{"compound": "Ce2SiSbPbS8", "space_group": "P3m1, no. 156", "method": "ML-HSE06, on the structure from r2SCAN+D4", "electronic permittivity in HSE06": 7.75}
{"compound": "Li4BaSb2", "space_group": "R-3m", "method": "ML-r2SCAN", "electronic permittivity by r2SCAN": 8.3}
{"compound": "Tl3InAs6Se12", "space_group": "P-3", "method": "ML-HSE06", "electronic permittivity": 8.4}
{"compound": "hocartite (Ag2FeSnS4)", "method": "ML-r2SCAN and PBEsol+U", "electronic permittivity": 9.2}
{"compound": "ZnAlAsS", "space_group": "Pmn2_1, no. 31", "method": "ML-r2SCAN and r2SCAN+rVV10", "electronic permittivity": 6.82}
{"compound": "Y2MgSnS6", "space_group": "P-6, no. 174", "method": "ML-HSE06", "electronic permittivity": 6.16}
{"compound": "In2GaP3", "space_group": "Cmc2_1, no. 36", "method": "ML-HSEsol", "electronic permittivity": 9.0}
{"compound": "Y3Ti6GaCuO19", "space_group": "I222, no. 23", "method": "ML-HSE06", "electronic permittivity": 4.64}
{"compound": "Np2O3Cl4", "space_group": "P-1, no. 2", "method": "ML-r2SCAN", "electronic permittivity by r2SCAN": 4.11}
{"compound": "GaAlTeSe", "space_group": "Cmc21", "method": "ML-r2SCAN", "electronic permittivity by r2SCAN": 7.14}
{"compound": "YBiF6", "space_group": "Amm2", "method": "ML-HSE06", "electronic permittivity": 2.83}
{"compound": "CaGe(PO4)2", "space_group": "C2/c, no. 15", "method": "ML-r2SCAN", "electronic permittivity": 2.86}
{"compound": "MgPtO3", "space_group": "I-4m2", "method": "ML-HSE06", "electronic permittivity": 5.22}
{"compound": "SrLa4O7", "space_group": "Pnma, no. 62", "method": "ML-HSE06", "electronic permittivity": 3.92}
{"compound": "NaAg2PO4", "space_group": "P-42c", "method": "ML-r2SCAN", "electronic permittivity by r2SCAN": 3.40}
{"compound": "KNbGe2O7", "space_group": "P4bm, no. 100", "method": "ML-r2SCAN", "electronic permittivity": 3.30}